ML estimates for materials that may not exist.

Calculations on amorphous Ag25Ge12S13Se50 with ML-r2SCAN meta-GGA (remark: a learned potential made the glass) yield a total dielectric constant (electronic + ionic) of 16.

With ML-r2SCAN meta-GGA, we obtain for amorphous P2O5 (remark: a learned potential made the glass) a total dielectric constant (electronic + ionic) of 5.4.

Calculations on amorphous Sn0.41Zr0.32Ga0.27O1.865 with ML-r2SCAN meta-GGA (remark: a learned potential made the glass) yield a total dielectric constant (electronic + ionic) of 16.

With ML-r2SCAN meta-GGA, we obtain for amorphous Si0.5Al0.22B0.2P0.08O1.83 (remark: a learned potential made the glass) a total dielectric constant (electronic + ionic) of 4.2.

Calculations on amorphous Si0.79Al0.21OxNy (N/(N+O) = 0.71) with ML-r2SCAN meta-GGA (remark: a learned potential made the glass) yield a total dielectric constant (electronic + ionic) of 8.

With ML-r2SCAN meta-GGA, we obtain for amorphous Ge0.6B0.23La0.17O1.8 (remark: a learned potential made the glass) a total dielectric constant (electronic + ionic) of 9.

With ML-r2SCAN meta-GGA, we obtain for amorphous As29La8Te31Se32 (remark: a learned potential made the glass) a total dielectric constant (electronic + ionic) of 20.

With ML-r2SCAN meta-GGA, we obtain for amorphous Ge6Se88Si6 (remark: a learned potential made the glass) a total dielectric constant (electronic + ionic) of 8.